Surrogate-model predictions

{"formula": "θ-Al2O3", "case": "substitutional As on the O sublattice next to substitutional Br on the O sublattice", "xc": "ML-HSE06", "remark": "shallow levels aren't counted", "thermodynamic 0/-2 level above the valence band [eV]": 6.38}
{"formula": "monoclinic HfO2", "case": "Ta in place of one Hf atom paired with a Mn_i interstitial", "xc": "ML-predicted HSE06", "binding energy (positive if they attract) (Fermi level at mid-gap) [eV]": -0.01}
{"formula": "3C-SiC", "case": "+2 state of substitutional Re on the C sublattice diffusing with a C vacancy", "xc": "ML-predicted r2SCAN", "migration barrier [eV]": 5.38}
{"formula": "diamond cubic Si", "case": "nearest-neighbour configuration of interstitial Be and one Au atom in place of a host Si atom", "xc": "ML-HSE06", "remark": "shallow levels aren't counted", "+1/0 ionization level above the VBM [eV]": 0.48}